Surrogate-model predictions

| Crystal | Symmetry | System | Functional | Remark | Result |
|---|---|---|---|---|---|
| monoclinic HfO2 | P21/c, #14 | Br incorporated on the O sublattice neighboring F incorporated on the O sublattice | estimated HSE06 | shallow levels aren't counted | transition level (+4/+2) above Ev 0.54 eV |
| C1 Si1 | F-43m, #216 | migration of the S_C–V_C pair, 3C, neutral charge state | surrogate HSE06 | - | migration barrier 4.17 eV |
| Ga1 N1 | - | N-on-Ga antisite neighboring interstitial Cl | ML-HSE06 | - | pair binding energy (N_Ga^× + Cl_i′ → (N_Ga-Cl_i)′, isolated defects minus complex) 2.72 eV |
| α-Al2O3 | - | Fe incorporated on the Al sublattice neighboring interstitial Cu | estimated HSE06 | - | pair binding energy (Fe_Al′ + Cu_i′ → (Fe_Al-Cu_i)′′, isolated defects minus complex) 1.18 eV |
| diamond cubic Si | Fd-3m | Cl on Si's site next to Ga on Si's site | ML-estimated HSE06 | - | pair binding energy (Fermi level at the conduction band minimum, isolated defects minus complex) 1.15 eV |